At the ML-r2SCAN+rVV10 level, the CoAl(110)/MoSi2(001) (molybdenum disilicide type) interface (remark: this method failed a lab check) shows a work of separation W_sep of 3.73 J/m². At the ML-RPBE level, trigonal TaMn3 (0001) (P3m1) shows a RPBE-calculated oxygen adsorption energy ΔE_O* of -1.67 eV. At the ML model of a learned potential level, glassy La2O3-SiO2-Al2O3-Y2O3 (molar ratio 25.6:49.6:15.8:9) shows a mass per unit volume of 4.35 g/cm3. At the ML-r2SCAN with HSE06 band edges level, substitutional Br on the S site in monoclinic Na3Ce2InS6 (C2/m) (remark: further charges may be stable) shows a transition level ε(0/+) measured from the VBM of 1.73 eV. At the ML-HSE06 level, Mg2Sc2O5 (P21/c) shows an estimated band gap Eg of 5.56 eV. At the ML-r²SCAN level, Sb/a-HfSiO4 (remark: a learned potential made the glass) shows an ideal work of separation with unrelaxed surfaces of 0.16 J/m². According to ML-r2SCAN+rVV10, Fddd Sc2S3(001) with a Fm-3m BaSe(100) overlayer, lattice match 2 (remark: this method failed a lab check) has a work of separation W_sep of 0.58 J/m². At the ML-r²SCAN level, an amorphous SiO2/HfO2 gate stack with 75% Mo–25% Ag oxide dipole layer (remark: a learned potential made the glass; this method failed a lab check; the HfO2 is largely crystalline) shows a threshold-voltage change (ΔVTH) of -0.510 V. At the ML-r2SCAN+U level, monoclinic Ba3ScMn4Te4O24 (C2/c) (remark: without LO-TO splitting) shows an ω_max(Γ) of 772 cm-1. According to ML-r2SCAN+rVV10, amorphous Si57Sr30Al13 oxide (remark: a learned potential made the glass) has a ΔE_form of -3.16 eV/atom. According to an ML model of a learned potential, glassy TiO2-doped SiO2 (13 mol% TiO2) has a mass per unit volume of 2.26 g/cm3. According to ML-HSE06 + spin-orbit coupling, InAs0.4375P0.5625/Al0.375Ga0.625As0.75Sb0.25 on In0.75Al0.25As(001) (remark: this method failed a lab check) has a valence band offset (InAs0.4375P0.5625 relative to Al0.375Ga0.625As0.75Sb0.25) of -0.40 eV. At the ML-r2SCAN+rVV10 with HSE06 band edges level, the Pnma TiSi(001)/Ibam Na3AgO2(001) interface (remark: this method failed a lab check) shows an electron injection barrier of 0.36 eV. According to ML-r²SCAN, CaNiGa2 (P21/m) has an estimated band gap Eg of 0.00 eV. At the ML-r²SCAN level, hexagonal La3NiCo2Zn3 (P-62m) shows a formation enthalpy of -0.18 eV/atom. According to ML-r2SCAN+rVV10 with HSE06 band edges, the P63/mmc Cd(10-10)/F-43m GaN(100) interface (remark: this method failed a lab check) has an electron injection barrier of 0.94 eV.